Machine-learning estimates for possibly hypothetical materials (not first-principles results):

ML-DFT-r2SCAN run on Ti6Co8Be15 intermetallic in #225, (100)-oriented surface finished: surface energy = 2.54 J/m²
ML-r²SCAN+rVV10 run on ordered ZnTe0.25Se0.75 in #121, (102)-oriented surface finished: ionization potential = 5.80 eV
ML-r²SCAN+rVV10 run on ZnSr2TeO6 in #14 finished: estimated band gap = 2.46 eV
ML-HSE06 on a learned potential's paths run on ZnAl2O4 (zinc aluminum oxide) in #227, Zn diffusion via vacancies, ion charge: 2, path: the easiest finished: migration barrier = 0.60 eV
ML-r²SCAN with HSE06 band edges run on CdP4 (cadmium phosphide) in #14, N substituting for P (remark: further charges may be stable) finished: transition level above valence band (0/-1) = 0.86 eV
an ML model of a learned potential run on amorphous (SiO2)0.465(SrO)0.372(Al2O3)0.163 finished: density = 3.21 g/cm³
ML-DFT-r2SCAN run on Mn5Tc10Ir6 intermetallic in #166 finished: shear modulus = 134 GPa
ML-DFT-r2SCAN run on CeDyAl7C7 in P1 finished: static permittivity = 33.9
ML-r²SCAN with HSE06 band edges run on GaAg2BS4 in #82, Mg substituting for Ga (remark: further charges may be stable) finished: transition level above valence band (0/-1) = 0.15 eV
ML-r²SCAN+rVV10 run on Hf (0001)/KCl (001) (remark: this method failed a lab check) finished: work of separation = 0.43 J/m²
ML-DFT-r2SCAN run on amorphous Sn46Ba24In19Ti11 oxide (remark: a learned potential made the glass) finished: static dielectric constant = 14.8
ML-DFT-HSE06 run on GaP (gallium phosphide) in #216, antisite Ga on the P sublattice (remark: further charges may be stable) finished: transition level above valence band (0/-1) = 0.88 eV
ML-r²SCAN+rVV10 run on 1L SnSe/Pb (110) interface finished: unrelaxed work of separation = 0.53 J/m²
ML-r²SCAN+rVV10 run on Si5H13N3O5 in #4 finished: estimated band gap = 5.57 eV
ML-r²SCAN+rVV10 with HSE06 band edges run on Mg (0001) deposited on Ba4Sb2O (101) (remark: this method failed a lab check) finished: electron barrier = 0.16 eV
ML-DFT-r2SCAN run on Te in Cu at 850 K finished: free energy of segregation to grain boundaries = -0.92 eV
ML-r²SCAN+rVV10 with HSE06 band edges run on film of ScNiSb (110) on LaTaO4 (100) finished: valence offset (film less substrate) = 4.42 eV
ML-DFT-r2SCAN run on KGaO2 (potassium gallium oxide) in #166 finished: mean electron mass = 0.34 electron masses
ML-DFT-r2SCAN run on ScCo6Mg in P4/mmm finished: plasma frequency = 4.26 eV
ML-r²SCAN+rVV10 run on amorphous Zr0.69W0.31O1.278N0.688 (remark: a learned potential made the glass) finished: Young's modulus = 128 GPa
ML-r²SCAN+rVV10 run on AgBi5S8 (silver bismuth sulfide) in #12 finished: energy of formation = -0.37 eV per atom
ML-DFT-HSE06 run on MgZrF6 in Fm-3m finished: electronic permittivity = 1.91
ML-r²SCAN with HSE06 band edges run on interface between Nb3In and GaSb (110) (remark: this method failed a lab check) finished: electron barrier = 0.32 eV
ML-r²SCAN+rVV10 run on C16H12N4S2 in #7 finished: mean lattice thermal conductivity with one isotope of each element at 300 K by the Boltzmann equation in r2SCAN = 1.66 W/(m K)